Output of a DFT surrogate for real and hypothetical materials (not simulated directly)

When diamond (001) with a VIr overlayer is calculated with ML-r2SCAN with HSE06 band edges (remark: this method failed a lab check), the electron injection barrier is 4.07 eV.

We ran ML-r2SCAN with HSE06 band edges on GaN (000-1) with a RhPb overlayer (remark: this method failed a lab check) and found that its electron injection barrier is 2.24 eV.

We ran ML-r2SCAN with HSE06 band edges on AlN (000-1) with a Rh overlayer (remark: this method failed a lab check) and found that its electron injection barrier is 3.23 eV.

When Ga2AsP (001) with a ScB2 overlayer is calculated with ML-r2SCAN with HSE06 band edges (remark: this method failed a lab check), the electron injection barrier is 0.79 eV.

We ran ML-r2SCAN with HSE06 band edges on PtBi on 3C-SiC(110) (remark: this method failed a lab check) and found that its electron injection barrier is 0.75 eV.

We ran ML-r2SCAN with HSE06 band edges on V3Sn on CdS(0001) (remark: this method failed a lab check) and found that its electron injection barrier is -0.12 eV.

We ran ML-r2SCAN with HSE06 band edges on CdTe (001) with a TiIr overlayer (remark: this method failed a lab check) and found that its electron injection barrier is 0.44 eV.

We ran ML-r2SCAN with HSE06 band edges on O-terminated diamond (111) with a TiCu2Al overlayer (remark: this method failed a lab check) and found that its electron injection barrier is 3.29 eV.